Machine-learning estimates for real and hypothetical materials (not simulated directly).

According to ML-r2SCAN+rVV10, the HgOBr (201) surface (Cmc2₁, No. 36) has an E_surf of 0.27 J/m^2.
At the ML-r2SCAN+rVV10 level, the LiCl (102) surface (Pnma, No. 62) shows an E_surf of 0.34 J/m^2.